Machine-learning estimates, not calculations

With ML-r2SCAN, we obtain for Pd in interstitial configuration with charge 0 in La2O3 (hexagonal) a long-range migration barrier of 0.68 eV.
Calculations on the O interstitial and Be on the Hf sublattice side by side in monoclinic HfO2 (space group P21/c) with estimated HSE06 (remark: shallow levels aren't counted) yield an energy of the +1/0 transition below the conduction band bottom of 4.67 eV.
With ML-r2SCAN, we obtain for the +1 state of vacancy-mediated Re_Cd (V_Cd partner) in CdTe (space group F-43m) (zinc-blende) a rate-limiting migration barrier of 1.78 eV.
Calculations on a nearest-neighbor pair of an extra, interstitial beryllium atom and boron in place of one gallium atom in β-Ga2O3 with estimated HSE06 (remark: shallow levels aren't counted) yield a ε(+2/0) referenced to the valence band edge of 3.98 eV.
Calculations on the Si_As substitutional defect paired with interstitial K at nearest-neighbour distance in zinc-blende BAs with ML-estimated HSE06 yield a binding energy (positive if they attract) (between neutral defects) of 2.45 eV.
Calculations on interstitially diffusing Ta with charge +1 in MoS2 (space group P63/mmc) (bulk 2H) with ML-r2SCAN yield a kinetic barrier to long-range diffusion of 1.49 eV.
Calculations on the Be_Si-Ni_i complex in 3C-SiC (space group F-43m) with ML-predicted HSE06 yield a fixed-charge binding energy (q = 0) of 2.41 eV.
With ML-predicted HSE06, we obtain for the V_Ga defect adjacent to the Na interstitial in wurtzite GaN (remark: shallow levels aren't counted) a transition level above valence band (0/-1) of 1.07 eV.